Task: estimate the ML-DFT (r2SCAN) result for NaHoSe2 in R-3m.
Answer: phonon contribution to the Helmholtz free energy (T = 50 K) 23.4 meV per atom